# Neural-network predictions for known or invented materials (not first-principles results)

## a-Zr₀.₆Si₀.₄O₂ on ML MoSe₂
ML-r2SCAN with hybrid band edges results
remark: a learned potential made the glass; this method failed a lab check
electron tunneling barrier: 1.64 eV

## non-crystalline Al₂₄.₁Si₁₆.₈O₃₇.₈N₂₁.₃
ML-r²SCAN results
remark: a learned potential made the glass
ΔE_form: -2.29 eV atom⁻¹

## La₂ScSn₂ (space group Immm, #71)
ML-r²SCAN results
plasma energy: 2.01 eV

## CdBeTe2 (space group P3m1)
ML-r2SCAN+rVV10 results
remark: without LO-TO splitting
maximum zone-center phonon frequency (no LO-TO splitting): 436 cm^-1

## Ga in the Cu matrix (T = 850 K)
ML-r²SCAN results
free energy change per solute atom on segregation from the bulk to grain boundaries: -0.22 eV

## Zn(AsF₆)F (space group Imma, #74), (0 1 1)-oriented surface
ML-r2SCAN+U results
specific surface energy: 0.13 J m-2

## ML BiOCl/Cd(0001)
ML-r2SCAN+rVV10 with HSE06 band edges results
remark: this method failed a lab check
n-type Schottky barrier: -0.36 eV

## Mg₂Ag₆In (space group P4₂/mnm, #136)
ML-r²SCAN results
B0: 85 GPa

## non-crystalline Zr₂₅.₇Hf₉O₅₆.₈N₈.₅
ML-r2SCAN+rVV10 results
remark: a learned potential made the glass
density ρ: 6.62 g/cm3

## CdSe(0001̄) contacted by ScGe
ML-r2SCAN with HSE06 band edges results
remark: this method failed a lab check
n-type Schottky barrier: -0.08 eV

## non-crystalline Si₂₈.₉Mg₇.₇O₅₈.₉N₄.₄
ML-r²SCAN results
remark: a learned potential made the glass
ΔE_form: -2.75 eV atom⁻¹

## Lu₂Si₂O₇ (space group P4₃2₁2, #96), Cu at an interstitial site
an ML model of the study of a defect (r2SCAN, against HSE06's band edges) results
remark: further charges may be stable
defect formation energy at mid-gap under the most favorable growth conditions: 2.83 eV